Values estimated by a neural network for real and hypothetical materials (not first-principles results)

Calculations on C10H10Br8Ag2Sn (space group P-1) with ML-r2SCAN+SOC yield a conduction spin splitting coefficient α of 0.0000 eV Å.
Calculations on Hf2TaB6 (space group P6/mmm) with ML-r2SCAN yield a states at the Fermi level of 0.192 per eV per atom.
With ML-r2SCAN, we obtain for Bi2Sb2S7 (space group P-1) a bulk over shear modulus of 1.80.
With ML-HSE06, we obtain for Sr2Nb4S3O9 (space group P1) a refractive index of 2.29.